Estimates for ideal, clean interfaces

[surrogate r2SCAN+rVV10] film of Fm3̄m HoTe(100) on Pnma SrZrO₃(101) (remark: this method failed a lab check: work of separation): W_sep = 1.4 J/m²
[surrogate r2SCAN+rVV10] P-31m Ta2N(0001) on I4/mmm NbGa3(001): W_sep = 4.8 J/m²
[surrogate r2SCAN+rVV10] film of Pm3̄m TiRu(100) on Pm3̄m CoAl(110): W_sep = 4.14 J/m²
[surrogate r2SCAN+rVV10] film of P4₂/mnm RuO₂(100) on P4̄3m Cu₃VSe₄(110) (remark: this method failed a lab check: work of separation): W_sep = 1.04 J/m²
[surrogate r2SCAN+rVV10] film of P4/nmm LaOF(100) on F4̄3m TiPtGe(100): W_sep = 1.32 J/m²
[surrogate r2SCAN+rVV10] Fm-3m RbCl(100) on I-42d CuBS2(101): W_sep = 0.48 J/m²
[surrogate r2SCAN+rVV10] Ta(110) on KCl(110) (rock salt structure) (remark: this method failed a lab check: a work of adhesion's change between two substrates): W_sep = 0.6 J/m²
[surrogate r2SCAN+rVV10] film of Fm3̄m HfB₁₂(100) on P2₁/m HfS₃(001) (remark: this method failed a lab check: work of separation): W_sep = 0.82 J/m²